Estimated by a model fitted to DFT

When P2$_{1}$/m MoTe$_{2}$(001)/Fm$\bar{3}$m Mg$_{2}$Sn(111) is calculated with ML-predicted r2SCAN+rVV10 (remark: this method failed a lab check: work of separation), the work of separation is 0.59 J/m².